tetragonal MgH₂(101) covered by orthorhombic BaPbO₃(001), coincidence cell 2 / ML-r2SCAN+rVV10 with HSE06 band edges / valence offset (film less substrate): 0.35 eV